Output of a DFT surrogate for known or invented materials.

non-crystalline aluminum titanium tungsten oxide (Al0.85Ti0.1W0.05O1.625) was studied in ML-r2SCAN (remark: a learned potential made the glass), where its static dielectric constant equals 10.1. Within ML-r2SCAN, non-crystalline lanthanum silicon magnesium oxide (Si/(La+Si+Mg) = 0.39, Mg/(La+Si+Mg) = 0.2) (remark: a learned potential made the glass) is found to have a static dielectric constant of 14.0. amorphous N49La30Hf21 oxynitride with 49% N was studied in ML-r2SCAN (remark: a learned potential made the glass), where its static dielectric constant equals 18.1. Within ML-r2SCAN, non-crystalline Ge-Te-Sb-W (19 at.% Te, 14 at.% Sb and 10 at.% W, balance Ge) (remark: a learned potential made the glass) is found to have a static dielectric constant of 27.1. Within ML-r2SCAN, non-crystalline Al-Ga-O (cation ratio Al:Ga = 94:6) (remark: a learned potential made the glass) is found to have a static dielectric constant of 8.7. Within ML-r2SCAN, non-crystalline tantalum hafnium zirconium oxide (Hf/(Ta+Hf+Zr) = 0.19, Zr/(Ta+Hf+Zr) = 0.15) (remark: a learned potential made the glass) is found to have a static dielectric constant of 19.2. non-crystalline tin hafnium scandium tungsten oxide (Hf/(Sn+Hf+Sc+W) = 0.21, Sc/(Sn+Hf+Sc+W) = 0.16, W/(Sn+Hf+Sc+W) = 0.1) was studied in ML-r2SCAN (remark: a learned potential made the glass), where its static dielectric constant equals 16.0. non-crystalline S-Ga (12 at.% Ga, balance S) was studied in ML-r2SCAN (remark: a learned potential made the glass), where its static dielectric constant equals 6.13. Within ML-r2SCAN, non-crystalline tin bismuth zinc gallium oxide (Bi/(Sn+Bi+Zn+Ga) = 0.26, Zn/(Sn+Bi+Zn+Ga) = 0.22, Ga/(Sn+Bi+Zn+Ga) = 0.11) (remark: a learned potential made the glass) is found to have a static dielectric constant of 17.6. Within ML-r2SCAN, amorphous Si90B10 oxynitride with 26% N (remark: a learned potential made the glass) is found to have a static dielectric constant of 4.70. Within ML-r2SCAN, amorphous Ga85Ag15 oxide (remark: a learned potential made the glass) is found to have a static dielectric constant of 11.9. Within ML-r2SCAN, non-crystalline lanthanum aluminum silicon oxide (Al/(La+Al+Si) = 0.19, Si/(La+Al+Si) = 0.14) (remark: a learned potential made the glass) is found to have a static dielectric constant of 19.7.